ML-HSE06 predicts that a Cl-on-O substitution in CaAs₂O₆ (P-31m, #162) (remark: further charges may be stable) has a (+/0) defect level above the top of the valence band of 4.68 eV.
ML-r2SCAN with HSE06 band edges gives an Al-on-Be substitution in BeSiN₂ (Pna2₁, #33) (remark: further charges may be stable) a (+/0) defect level above the top of the valence band of 5.89 eV.
ML-r2SCAN with HSE06 band edges predicts that an Ir-on-Ti substitution in silver titanium oxide (Ag₂Ti₄O₉) (C2/m, #12) (remark: further charges may be stable) has a (+/0) defect level above the top of the valence band of 0.97 eV.
ML-HSE06 gives a Gd-on-Ca substitution in Ca₂CdSiTe₂S₂ (Fmm2, #42) (remark: further charges may be stable; 4f levels left out) a (+/0) defect level above the top of the valence band of 1.35 eV.